Machine-learning estimates, not calculations

monoclinic HfO2, La on Hf's site next to Te on O's site by estimated HSE06 => complex binding energy for total charge +1 1.19 eV
monoclinic ZrO2 (space group P21/c), complex of a single N interstitial and F at a site normally held by O at nearest-neighbour separation by ML-HSE06 => E_B (neutral) 3 eV